Machine-learning estimates, not calculations

{"formula": "4H-SiC", "case": "nearest-neighbour pair of Ti substituting for Si and the Ti_Si substitutional defect", "xc": "estimated HSE06", "pair binding energy for a Fermi level at the conduction band's bottom [eV]": 0.15}